ML estimates for real and hypothetical materials (not first-principles results).

crystal	theory	remark	effective work function of the metal on the dielectric [eV]
Zr3Fe on top of a-ZrO2	ML-DFT-r2SCAN	a learned potential made the glass; this method failed a lab check	3.69
NiW on top of a-Al2O3	ML-DFT-r2SCAN	a learned potential made the glass; this method failed a lab check	4.24
Ta3Ir on top of a-HfSiO4	ML-DFT-r2SCAN	a learned potential made the glass; this method failed a lab check	4.16
crystalline Zr3Be on amorphous Al2O3 with 7 O/nm² between them	ML-DFT-r2SCAN	a learned potential made the glass; this method failed a lab check	3.45